Machine-learning estimates, not calculations

ML-estimated r2SCAN+rVV10 run on Im-3m Mo(110) on Fm-3m Pb(100) finished: W_sep = 2.4 J/m²
ML-estimated r2SCAN+rVV10 run on Fd-3m ZnGa2O4(111) on Pbcn MgNb2O6(100) finished: W_sep = 3.1 J/m²
ML-estimated r2SCAN+rVV10 run on Cu2SiSe3(010) [Cc]/CuGaS2(101) [I-42d] finished: W_sep = 0.4 J/m²
ML-estimated r2SCAN+rVV10 run on TiRu(100) [Pm-3m]/Ag2SeO4(001) [Fddd] (remark: this method failed a lab check: work of separation) finished: W_sep = 5.2 J/m²